Ca5GeBr12 (C2/m) by ML-HSE06 -> predicted bandgap energy 4.53 eV